Output of a DFT surrogate for known or invented materials:

When a-In2O3–SiO2–WO3 (44.9 mol% In2O3, 33.3 mol% SiO2, 21.7 mol% WO3) is calculated with ML-r²SCAN+rVV10 (remark: a learned potential made the glass), the formation energy is -2.16 eV/atom. When zinc lanthanum molybdenum oxide (ZnLaMo3O8) (Cc) is calculated with ML-r²SCAN+U, the hole mass is 7.9 m_e. We ran an ML model of a dielectric-dependent hybrid + SOC on La0.5Y0.5Sc0.75Lu0.25O3/BaSnO3 on KTa0.75Nb0.25O3(001) (remark: this method failed a lab check) and found that its electron barrier from the first layer into the second is -3.56 eV. When barium indium telluride (BaIn2Te4) (Fd-3m) is calculated with ML-r²SCAN, the mean lattice thermal conductivity with one isotope of each element at 300 K by the Boltzmann equation in r2SCAN is 0.61 W/(m K). When Ba3MnO2(BO3)2 (C2/m) is calculated with ML-r²SCAN+U and HSE06, the electronic permittivity is 4.08. We ran ML-r²SCAN with HSE06 band edges on V_P in iron phosphide (FeP4) (Cc) (remark: further charges may be stable) and found that its transition level above valence band (0/-1) is 1.17 eV. When Hf7SiSn7Pb4S26 (P3121) is calculated with ML-r²SCAN+rVV10, the hole mass is 1.25 m_e. We ran ML-r²SCAN+rVV10 on orthorhombic MgSiN2 (010) with a cubic CuI (110) overlayer (remark: this method failed a lab check) and found that its work of separation is 0.55 J/m².